Learned estimates of DFT results for materials that may not exist

compound  symmetry  functional  remark  result
Al1 Bi2 Cu1 Nb3 O13  C2/m, No. 12  ML-r2SCAN+rVV10  -  estimated VBM–CBM gap 1.29 eV
β-Al1.25In0.5Ga0.25O3–β-Al0.5In0.5GaO3 heterointerface on a (010) β-Ga2O3 substrate  -  an ML model of a dielectric-dependent hybrid with spin–orbit coupling  this method failed a lab check  CBM of β-Al0.5In0.5GaO3 relative to β-Al1.25In0.5Ga0.25O3 -0.52 eV